Surrogate-model predictions

Crystal; Theory; Remark; Result
Fe₃Al₂Si₄(010) on top of Fe(110); ML-predicted r2SCAN+rVV10; -; work of separation per unit area 3.96 J m-2
PtGe(011) on top of YCuO₂(101̄0); ML-predicted r2SCAN+rVV10; this method failed a lab check: work of separation; work of separation per unit area 0.95 J m-2
Zr₅Si₃(101̄0) on top of PdTe(101̄0); ML-predicted r2SCAN+rVV10; -; work of separation per unit area 2.69 J m-2
Al(100) on top of TbN(100); ML-predicted r2SCAN+rVV10; this method failed a lab check: work of separation; work of separation per unit area 1.59 J m-2
LaZn(100) on top of NbTe₂(201̄); ML-predicted r2SCAN+rVV10; -; work of separation per unit area 1.88 J m-2
WP₂(021) on top of Mg(101̄0); ML-predicted r2SCAN+rVV10; -; work of separation per unit area 1.81 J m-2
YH₂(111) on top of RuAs₂(001); ML-predicted r2SCAN+rVV10; this method failed a lab check: work of separation; work of separation per unit area 2.27 J m-2
P63/mmc V2AlC(0001) on C2/c GdNbO4(110); ML-predicted r2SCAN+rVV10; this method failed a lab check: work of separation; work of separation per unit area 2.06 J m-2
Zr(101̄1) on top of Ti₆Ge₅(110); ML-predicted r2SCAN+rVV10; -; work of separation per unit area 3.86 J m-2
PtSn₂(110) on top of La₃TaO₇(001); ML-predicted r2SCAN+rVV10; this method failed a lab check: work of separation; work of separation per unit area 0.77 J m-2
Co₂Si(001) on top of RbBr(100); ML-predicted r2SCAN+rVV10; this method failed a lab check: work of separation; work of separation per unit area 0.52 J m-2
ZnSe(100) on top of NaInSe₂(101̄4); ML-predicted r2SCAN+rVV10; -; work of separation per unit area 0.64 J m-2
MoP(101̄1) on top of TiAl(110); ML-predicted r2SCAN+rVV10; -; work of separation per unit area 4.01 J m-2
K₂PtCl₆(100) on top of AlF₃(011̄2); ML-predicted r2SCAN+rVV10; -; work of separation per unit area 0.19 J m-2
NbPd₃(001) on top of SrSi₆N₈(010); ML-predicted r2SCAN+rVV10; this method failed a lab check: work of separation; work of separation per unit area 2.85 J m-2
LaSn₃(110) on top of HfTe₅(010); ML-predicted r2SCAN+rVV10; -; work of separation per unit area 0.7 J m-2
Pt₂B(0001) on top of VB(010); ML-predicted r2SCAN+rVV10; -; work of separation per unit area 4.7 J m-2
FeB(001) on top of cubic GaN(100); ML-predicted r2SCAN+rVV10; this method failed a lab check: work of separation; work of separation per unit area 3.84 J m-2
Fm-3m NbN(100) on Fm-3m Rh(111); ML-predicted r2SCAN+rVV10; -; work of separation per unit area 3.88 J m-2
P63/mmc Ho(10-11) on P4/nmm LaOF(101); ML-predicted r2SCAN+rVV10; this method failed a lab check: work of separation; work of separation per unit area 1.41 J m-2
YB₂(112̄0) on top of TmAu(110); ML-predicted r2SCAN+rVV10; -; work of separation per unit area 2.44 J m-2
Pnma YScO3(110) on Cmc21 Si2N2O(110); ML-predicted r2SCAN+rVV10; -; work of separation per unit area 2.56 J m-2
Ar(100) on top of Ba₂SnO₄(001); ML-predicted r2SCAN+rVV10; -; work of separation per unit area 0.12 J m-2
Ni₂Si(101) on top of YNi₂(111); ML-predicted r2SCAN+rVV10; -; work of separation per unit area 3.6 J m-2
W₂C(111) on top of ZrTe(101̄0); ML-predicted r2SCAN+rVV10; -; work of separation per unit area 1.73 J m-2
Pm-3m NbO(100) on F-43m AlAs(110); ML-predicted r2SCAN+rVV10; this method failed a lab check: work of separation; work of separation per unit area 2.03 J m-2
NaH(100) on top of SrMg₂Sb₂(0001); ML-predicted r2SCAN+rVV10; -; work of separation per unit area 0.56 J m-2
Sr(111) on YAlO3(100) (orthorhombic perovskite structure); ML-predicted r2SCAN+rVV10; this method failed a lab check: a work of adhesion's change between two substrates; interface separation energy 1.06 J m-2
AlGaN₂(100) [wurtzite (11-20)] on top of CsCl(100); ML-predicted r2SCAN+rVV10; -; work of separation per unit area 0.5 J m-2
TmIn₃(111) on top of TaN(101̄1) [P6̄m2]; ML-predicted r2SCAN+rVV10; -; work of separation per unit area 3.1 J m-2
R32 Ni3Se2(10-11) on Pm-3m Ca3SnO(100); ML-predicted r2SCAN+rVV10; this method failed a lab check: work of separation; work of separation per unit area 1.14 J m-2
Pm-3m TiIr3(100) on Cmc21 SrBi2Ta2O9(100); ML-predicted r2SCAN+rVV10; this method failed a lab check: work of separation; work of separation per unit area 3.38 J m-2